Na₂ZnSc₆O₁₁ [#15] by ML-r²SCAN shifted to the HSE06 gap → birefringence at 589 nm 0.04
Ba₂MoF₈ [#12] by ML-r²SCAN+U shifted to the HSE06 gap → birefringence at 589 nm 0.06
C₁₅H₁₅N₃O₅S [#2] by ML-r²SCAN+rVV10 shifted to the HSE06 gap → birefringence at 589 nm 0.6
C9H11AgO5 [P21] by ML-r²SCAN+rVV10 shifted to the HSE06 gap → birefringence at 589 nm 0.10
Ag2GeSi6O15 [P3m1] by ML-r²SCAN shifted to the HSE06 gap → birefringence at 589 nm 0.009
LuRh₂O₄Cl [#123] by ML-r²SCAN shifted to the HSE06 gap → birefringence at 589 nm 0.16
NaThF₅ [#88] by ML-r²SCAN shifted to the HSE06 gap → birefringence at 589 nm 0.011
K2Ag2SiS4 [Fddd] by ML-r²SCAN shifted to the HSE06 gap → birefringence at 589 nm 0.08
K₂MnO₃ [#63] by ML-r²SCAN+U shifted to the HSE06 gap → birefringence at 589 nm 0.3
TlAlHf₂O₇ [#2] by ML-r²SCAN+rVV10 shifted to the HSE06 gap → birefringence at 589 nm 0.10
CdZnSe₂ [#31] by ML-r²SCAN+rVV10 shifted to the HSE06 gap → birefringence at 589 nm 0.06
C₂₈H₈F₁₀Ru₄ [#2] by ML-r²SCAN+rVV10 shifted to the HSE06 gap → birefringence at 589 nm 0.5
Re₃TcPdPt₃I₂₄ [#149] by ML-r²SCAN+rVV10 shifted to the HSE06 gap → birefringence at 589 nm 0.3
Na₃Sc₂YSe₆ [#12] by ML-r²SCAN+rVV10 shifted to the HSE06 gap → birefringence at 589 nm 0.25
RbCO₂N₅ [#15] by ML-r²SCAN shifted to the HSE06 gap → birefringence at 589 nm 0.4
NaCeO₄ [#65] by ML-r²SCAN shifted to the HSE06 gap → birefringence at 589 nm 0.5
LaBO3 [Cc] by ML-r²SCAN shifted to the HSE06 gap → birefringence at 589 nm 0.06
Cu₃Al₄(PO₄)₆ [#2] by ML-r²SCAN+U shifted to the HSE06 gap → birefringence at 589 nm 0.08
Ni₅O₄(OH)₂ [#164] by ML-r²SCAN+rVV10 shifted to the HSE06 gap → birefringence at 589 nm 0.022
C₁₇H₁₄N₄S [#4] by ML-r²SCAN+rVV10 shifted to the HSE06 gap → birefringence at 589 nm 0.4
Cs₆Sc₂SbP₃O₁₆ [#63] by ML-r²SCAN shifted to the HSE06 gap → birefringence at 589 nm 0.016
monoclinic Y₂MoO₆ by ML-r²SCAN shifted to the HSE06 gap → birefringence at 589 nm 0.10
Pb₂IClF₂ [#99] by ML-r²SCAN+rVV10 shifted to the HSE06 gap → birefringence at 589 nm 0.18
ScGa2VO6 [R3] by ML-r²SCAN+U shifted to the HSE06 gap → birefringence at 589 nm 0.04
C₁₀H₄FMnO₄S [#2] by ML-r²SCAN+rVV10 shifted to the HSE06 gap → birefringence at 589 nm 0.3
Cs₂KAg₃P₂ [#14] by ML-r²SCAN+rVV10 shifted to the HSE06 gap → birefringence at 589 nm 0.5
Ga4SnTe7 [Pmn21] by ML-r²SCAN+rVV10 shifted to the HSE06 gap → birefringence at 589 nm 0.3
Rb₆Ti₂Ge₃PbO₁₂ [#62] by ML-r²SCAN shifted to the HSE06 gap → birefringence at 589 nm 0.04
Na₃Li₃SnCl₈ [#14] by ML-r²SCAN+rVV10 shifted to the HSE06 gap → birefringence at 589 nm 0.025
Ra₂InPaO₆ [#164] by ML-r²SCAN shifted to the HSE06 gap → birefringence at 589 nm 0.011
TiSn(SO4)2 [P-3m1] by ML-r²SCAN shifted to the HSE06 gap → birefringence at 589 nm 0.05
C13H11Cs3OS [P-1] by ML-r²SCAN+rVV10 shifted to the HSE06 gap → birefringence at 589 nm 0.21